| compound | functional | remark | result |
|---|---|---|---|
| junction between Sr₀.₅Ca₀.₅ZrO₃ and PbHfO₃, strained to La₀.₅Y₀.₅Sc₀.₇₅Lu₀.₂₅O₃ (001) | an ML model of a dielectric-dependent hybrid with spin–orbit coupling | this method failed a lab check | Ev(Sr₀.₅Ca₀.₅ZrO₃) - Ev(PbHfO₃) -1.3 eV |
| junction between SrSnO₃ and LaYO₃, strained to Ba₀.₅Pb₀.₅TiO₃ (001) | an ML model of a dielectric-dependent hybrid with spin–orbit coupling | this method failed a lab check | Ev(SrSnO₃) - Ev(LaYO₃) -0.8 eV |
| junction between K₀.₅Na₀.₅Ta₀.₂₅Nb₀.₇₅O₃ and CaSnO₃, strained to LaScO₃ (001) | an ML model of a dielectric-dependent hybrid with spin–orbit coupling | this method failed a lab check | Ev(K₀.₅Na₀.₅Ta₀.₂₅Nb₀.₇₅O₃) - Ev(CaSnO₃) 0.8 eV |
| junction between β-Al₁.₂₅Ga₀.₇₅O₃ and β-Al₁.₅In₀.₂₅Ga₀.₂₅O₃, strained to β-Ga₂O₃ (−201) | an ML model of a dielectric-dependent hybrid with spin–orbit coupling | this method failed a lab check | Ev(β-Al₁.₂₅Ga₀.₇₅O₃) - Ev(β-Al₁.₅In₀.₂₅Ga₀.₂₅O₃) -0.1 eV |
| LaAl0.75Y0.25O3/AgNbO3 on KTaO3(001) | an ML model of a dielectric-dependent hybrid with spin–orbit coupling | this method failed a lab check | Ev(LaAl₀.₇₅Y₀.₂₅O₃) - Ev(AgNbO₃) -0.8 eV |
| junction between PbZrO₃ and NaTa₀.₅Sb₀.₅O₃, strained to Ba₀.₅Pb₀.₅TiO₃ (001) | an ML model of a dielectric-dependent hybrid with spin–orbit coupling | this method failed a lab check | Ev(PbZrO₃) - Ev(NaTa₀.₅Sb₀.₅O₃) 1.3 eV |
| junction between Ba₀.₅Ca₀.₅Hf₀.₂₅Ti₀.₇₅O₃ and LaAl₀.₅Sc₀.₅O₃, strained to LaScO₃ (001) | an ML model of a dielectric-dependent hybrid with spin–orbit coupling | this method failed a lab check | Ev(Ba₀.₅Ca₀.₅Hf₀.₂₅Ti₀.₇₅O₃) - Ev(LaAl₀.₅Sc₀.₅O₃) 0.1 eV |
| junction between SrSnO₃ and K₀.₅Ag₀.₅SbO₃, strained to K₀.₅Ag₀.₅SbO₃ (001) | an ML model of a dielectric-dependent hybrid with spin–orbit coupling | this method failed a lab check | Ev(SrSnO₃) - Ev(K₀.₅Ag₀.₅SbO₃) -1.1 eV |
| junction between β-In₀.₂₅Ga₁.₇₅O₃ and β-Al₁.₂₅Ga₀.₇₅O₃, strained to β-Al₀.₂₅In₀.₅Ga₁.₂₅O₃ (010) | an ML model of a dielectric-dependent hybrid with spin–orbit coupling | this method failed a lab check | Ev(β-In₀.₂₅Ga₁.₇₅O₃) - Ev(β-Al₁.₂₅Ga₀.₇₅O₃) 0.0 eV |
| junction between β-AlGaO₃ and β-Al₁.₅Ga₀.₅O₃, strained to β-In₂O₃ (−201) | an ML model of a dielectric-dependent hybrid with spin–orbit coupling | this method failed a lab check | Ev(β-AlGaO₃) - Ev(β-Al₁.₅Ga₀.₅O₃) 0.2 eV |
| β-AlIn0.25Ga0.75O3/β-Ga2O3 on β-Al0.25In0.25Ga1.5O3(010) | an ML model of a dielectric-dependent hybrid with spin–orbit coupling | this method failed a lab check | Ev(β-AlIn₀.₂₅Ga₀.₇₅O₃) - Ev(β-Ga₂O₃) -0.1 eV |
| junction between NaTa₀.₇₅Sb₀.₂₅O₃ and La₀.₅Bi₀.₅Al₀.₂₅Lu₀.₇₅O₃, strained to LaScO₃ (001) | an ML model of a dielectric-dependent hybrid with spin–orbit coupling | this method failed a lab check | Ev(NaTa₀.₇₅Sb₀.₂₅O₃) - Ev(La₀.₅Bi₀.₅Al₀.₂₅Lu₀.₇₅O₃) -1.0 eV |
| junction between Sr₀.₅Pb₀.₅Hf₀.₇₅Sn₀.₂₅O₃ and PbHf₀.₂₅Sn₀.₇₅O₃, strained to Ba₀.₅Pb₀.₅ZrO₃ (001) | an ML model of a dielectric-dependent hybrid with spin–orbit coupling | this method failed a lab check | Ev(Sr₀.₅Pb₀.₅Hf₀.₇₅Sn₀.₂₅O₃) - Ev(PbHf₀.₂₅Sn₀.₇₅O₃) 0.1 eV |
| junction between NaTaO₃ and SrHf₀.₂₅Sn₀.₇₅O₃, strained to KTaO₃ (001) | an ML model of a dielectric-dependent hybrid with spin–orbit coupling | this method failed a lab check | Ev(NaTaO₃) - Ev(SrHf₀.₂₅Sn₀.₇₅O₃) 0.5 eV |
| junction between NaSbO₃ and CaSnO₃, strained to AgNbO₃ (001) | an ML model of a dielectric-dependent hybrid with spin–orbit coupling | this method failed a lab check | Ev(NaSbO₃) - Ev(CaSnO₃) 0.0 eV |
| Ba0.5Sr0.5TiO3/SrTiO3 on NdGaO3(001) | an ML model of a dielectric-dependent hybrid with spin–orbit coupling | this method failed a lab check | Ev(Ba₀.₅Sr₀.₅TiO₃) - Ev(SrTiO₃) 0.1 eV |
| junction between KTaO₃ and LaAl₀.₅Ga₀.₅O₃, strained to PrScO₃ (001) | an ML model of a dielectric-dependent hybrid with spin–orbit coupling | this method failed a lab check | Ev(KTaO₃) - Ev(LaAl₀.₅Ga₀.₅O₃) -0.1 eV |
| junction between LaScO₃ and Sr₀.₅Pb₀.₅HfO₃, strained to AgTaO₃ (001) | an ML model of a dielectric-dependent hybrid with spin–orbit coupling | this method failed a lab check | Ev(LaScO₃) - Ev(Sr₀.₅Pb₀.₅HfO₃) -0.8 eV |
| junction between KNbO₃ and KNbO₃, strained to AgNbO₃ (001) | an ML model of a dielectric-dependent hybrid with spin–orbit coupling | this method failed a lab check | Ev(first layer) - Ev(second layer) 0.0 eV |
| CaZr0.25Sn0.75O3/KTaO3 on Ba0.5Ca0.5GeO3(001) | an ML model of a dielectric-dependent hybrid with spin–orbit coupling | this method failed a lab check | Ev(CaZr₀.₂₅Sn₀.₇₅O₃) - Ev(KTaO₃) -0.3 eV |
| SrZrO3/SrHf0.25Ti0.75O3 on BaZrO3(001) | an ML model of a dielectric-dependent hybrid with spin–orbit coupling | this method failed a lab check | Ev(SrZrO₃) - Ev(SrHf₀.₂₅Ti₀.₇₅O₃) -0.7 eV |
| junction between YScO₃ and KTa₀.₅Nb₀.₅O₃, strained to BiScO₃ (001) | an ML model of a dielectric-dependent hybrid with spin–orbit coupling | this method failed a lab check | Ev(YScO₃) - Ev(KTa₀.₅Nb₀.₅O₃) -0.1 eV |
| junction between PbSnO₃ and NaSbO₃, strained to La₀.₅Bi₀.₅AlO₃ (001) | an ML model of a dielectric-dependent hybrid with spin–orbit coupling | this method failed a lab check | Ev(PbSnO₃) - Ev(NaSbO₃) 1.7 eV |
| junction between LaGa₀.₇₅Sc₀.₂₅O₃ and Sr₀.₅Pb₀.₅TiO₃, strained to LaGaO₃ (001) | an ML model of a dielectric-dependent hybrid with spin–orbit coupling | this method failed a lab check | Ev(LaGa₀.₇₅Sc₀.₂₅O₃) - Ev(Sr₀.₅Pb₀.₅TiO₃) -1.2 eV |